Approximate values from a learned model for materials that may not exist (not simulated directly)

[ML-r2SCAN+rVV10] bilayer Ti5P2Te4 (remark: this method failed a lab check): work of separation W_sep = 0.379 J/m2
[ML-r2SCAN+rVV10] bilayer ZrPtTeO6 (remark: this method failed a lab check): work of separation W_sep = 0.514 J/m2
[ML-r2SCAN+rVV10] double-layer MoMnIO6 (remark: this method failed a lab check): work of separation W_sep = 0.472 J/m2
[ML-r2SCAN+rVV10] double-layer GeSb2Te4 (remark: this method failed a lab check): work of separation W_sep = 0.328 J/m2